triclinic CoSnF<sub>4</sub> (No. 2)
functional: ML-r²SCAN+U and HSE06
reflectivity below the band gap: 0.08

tetragonal Ti<sub>4</sub>Cs<sub>2</sub>N (No. 139)
functional: ML-r2SCAN meta-GGA
r.m.s. Fermi speed: 2.3 ×10⁵ m/s

orthorhombic CoPdRhS<sub>4</sub> (No. 74)
functional: ML-r2SCAN meta-GGA
reflectance at 450 nm: 45 %

orthorhombic Sr<sub>2</sub>MgScTa<sub>15</sub> (No. 47)
functional: ML-r2SCAN meta-GGA
ε<sub>2</sub> at 2 eV excluding the intraband (Drude) term: 19